formula & space group & theory & effective hole mass [m_0] \\
\hline
monoclinic C$_{6}$H$_{6}$N$_{2}$OS$_{2}$ & P2$_{1}$ & ML-r²SCAN & 6.2 \\